ML estimates for possibly hypothetical materials (not calculations):

BeSiAs₂ (#122) by ML-HSEsol => static dielectric constant 10.1